Surrogate-model predictions

rhombohedral LaAlO3 in R-3c, single Mg atom replacing La in the first coordination shell of the Ge_Al substitutional defect by ML-estimated HSE06 (remark: shallow levels aren't counted) -> transition level above valence band (0/-1) 5.08 eV
polar orthorhombic HfO2 in Pca21, Cd on Hf's site next to Sr on Hf's site by ML-HSE06 (remark: shallow levels aren't counted) -> transition level above valence band (0/-1) 1.08 eV